## YNi2PaO6 (P21/c)
ML-r²SCAN+U results
hole effective mass mp*: 3.4 m_0